Approximate values: calculated results with some random noise added.

For a system consisting of a Σ11(113) grain boundary in Cu with C in hole 1, in a 3-fold cell, the approximate r2SCAN (VASP, on a learned potential's structure, cutoff ev: 450, mesh ang: 48) segregation energy per defect is about -1.16 eV.
The segregation energy per defect for the Rh Σ5(310) grain boundary with C at interstitial site 1, according to approximate r2SCAN (VASP, on a learned potential's structure, cutoff ev: 450, mesh ang: 32, semicore: True), is -0.55 eV.
For the C-decorated (10-12) grain boundary of Ru (interstitial site no. 1), the approximate DFT (r2SCAN) segregation energy per defect is -0.64 eV.
For a Σ11(113) GB in copper with a monovacancy at the compressed site in a 2-fold simulation cell, we find the approximate LDA (VASP, on a learned potential's structure, mesh ang: 48) segregation energy per defect to be 0.21 eV.
With the approximate DFT (r2SCAN) functional, the segregation energy per defect for a Σ17(410) copper grain boundary with sulfur replacing the host atom at the compact site works out to -0.68 eV.
According to approximate DFT (r2SCAN), the segregation energy per defect for the Ru (11-22) GB with V_Ru (loose site) + V_Ru (tight site) equals about -1.22 eV.
Approximate r2SCAN (VASP, on a learned potential's structure, mesh ang: 24) | the Cu Σ19(116) GB with C_i at site 1 and C_Cu at the loose site | segregation energy per defect | -1.60 eV
The predicted segregation energy per defect for a (11-23) grain boundary in Ru, second form, with S in hole 2, using approximate DFT (r2SCAN), is -1.88 eV.
For a Σ13(134) grain boundary in Cu with O for its roomy atom and its tight atom taken out, the segregation energy per defect at the approximate DFT (r2SCAN) level of theory is -1.02 eV.
For Cu Σ5(210) GB + Si_i (site 1) + Si_Cu (tight site), approximate r2SCAN (Ansatz, relaxing) gives the segregation energy per defect as about -0.25 eV.
This section concerns the O-decorated (31-40) grain boundary of Ru (interstitial site no. 1), whose segregation energy per defect in approximate r2SCAN (VASP, on a learned potential's structure, coarse mesh) is about -1.82 eV.
Density functional theory with approximate DFT (r2SCAN) puts the segregation energy per defect for a Σ5(310) grain boundary in Cu with S in hole 1 at about -0.8 eV.
Applied to a 3-fold supercell of the tungsten Σ3(112) grain boundary with fluorine and silicon at interstitial positions 1 and 3, respectively, and sulfur replacing the compressed host atom, approximate r2SCAN (Ansatz, on a learned potential's structure, coarse mesh) gives the segregation energy per defect as about 0.1 eV.
